{"formula": "Ir(110) on hexagonal GaN(112̄0)", "xc": "ML-r²SCAN+rVV10", "remark": "this method failed a lab check", "interface separation energy [J m⁻²]": 2.74}
{"formula": "TiAl₃(001) on NiB(111), fit 4", "xc": "ML-r²SCAN+rVV10", "remark": "this method failed a lab check", "interface separation energy [J m⁻²]": 3.83}
{"formula": "Sr(101̄0) on SrTiO₃(110)", "xc": "ML-r²SCAN+rVV10", "remark": "this method failed a lab check", "interface separation energy [J m⁻²]": 1.56}
{"formula": "P42/mnm CoGa3(100) on Fd-3m ZnAl2S4(110)", "xc": "ML-r²SCAN+rVV10", "remark": "this method failed a lab check", "interface separation energy [J m⁻²]": 1.05}
{"formula": "Na(110) on NiF₂(100)", "xc": "ML-r²SCAN+rVV10", "remark": "this method failed a lab check", "interface separation energy [J m⁻²]": 1.17}
{"formula": "CuSe₂(010) on tetragonal BaTiO₃(100)", "xc": "ML-r²SCAN+rVV10", "remark": "this method failed a lab check", "interface separation energy [J m⁻²]": 0.53}
{"formula": "Mg₂Si(110) on Co₃O₄(100), fit 2", "xc": "ML-r²SCAN+rVV10", "remark": "this method failed a lab check", "interface separation energy [J m⁻²]": 3.18}
{"formula": "RuSb₂(010) on CsS(011)", "xc": "ML-r²SCAN+rVV10", "remark": "this method failed a lab check", "interface separation energy [J m⁻²]": 0.31}
{"formula": "LuS(100) on TaON(100)", "xc": "ML-r²SCAN+rVV10", "remark": "this method failed a lab check", "interface separation energy [J m⁻²]": 1.99}
{"formula": "Na₂Se(110) on perovskite CaSnO₃(001)", "xc": "ML-r²SCAN+rVV10", "remark": "this method failed a lab check", "interface separation energy [J m⁻²]": 1.02}
{"formula": "P4/mmm NbIr(110) on C2/c SnNb2O6(100)", "xc": "ML-r²SCAN+rVV10", "remark": "this method failed a lab check", "interface separation energy [J m⁻²]": 1.78}
{"formula": "TiRu(100) on Bi₂Se₃(0001)", "xc": "ML-r²SCAN+rVV10", "remark": "this method failed a lab check", "interface separation energy [J m⁻²]": 2.73}
{"formula": "Fd-3m ZrW2(111) on Pnma Ca3AsN(100)", "xc": "ML-r²SCAN+rVV10", "remark": "this method failed a lab check", "interface separation energy [J m⁻²]": 2.48}
{"formula": "Cmcm Al2TiO5(010) on P21/m TiS3(001)", "xc": "ML-r²SCAN+rVV10", "remark": "this method failed a lab check", "interface separation energy [J m⁻²]": 0.27}
{"formula": "Al(110) on RhF₃(101̄4)", "xc": "ML-r²SCAN+rVV10", "remark": "this method failed a lab check", "interface separation energy [J m⁻²]": 4.02}
{"formula": "ErAuSn(110) on cubic HfO₂(110)", "xc": "ML-r²SCAN+rVV10", "remark": "this method failed a lab check", "interface separation energy [J m⁻²]": 1.71}
{"formula": "SrSn₂As₂(0001) on MgAl₂O₄(111)", "xc": "ML-r²SCAN+rVV10", "remark": "this method failed a lab check", "interface separation energy [J m⁻²]": 1.63}
{"formula": "MgSe(100) on BaWO₄(001)", "xc": "ML-r²SCAN+rVV10", "remark": "this method failed a lab check", "interface separation energy [J m⁻²]": 0.85}
{"formula": "AlF₃(0001) on c-BN(111)B", "xc": "ML-r²SCAN+rVV10", "remark": "this method failed a lab check", "interface separation energy [J m⁻²]": 1.96}
{"formula": "ZnO(112̄0) on Sr₂Sn(100)", "xc": "ML-r²SCAN+rVV10", "remark": "this method failed a lab check", "interface separation energy [J m⁻²]": 1.63}
{"formula": "Bi₂O₂Se(103) on InF₃(011̄2)", "xc": "ML-r²SCAN+rVV10", "remark": "this method failed a lab check", "interface separation energy [J m⁻²]": 0.81}
{"formula": "Amm2 BaTiO3(100) on P63/mmc GaSe(0001)", "xc": "ML-r²SCAN+rVV10", "remark": "this method failed a lab check", "interface separation energy [J m⁻²]": 0.38}
{"formula": "Au(100) on GaP(100), fit 2", "xc": "ML-r²SCAN+rVV10", "remark": "this method failed a lab check", "interface separation energy [J m⁻²]": 2.01}
{"formula": "Pm-3m PrMg(110) on Pnma MoO3(100)", "xc": "ML-r²SCAN+rVV10", "remark": "this method failed a lab check", "interface separation energy [J m⁻²]": 4.16}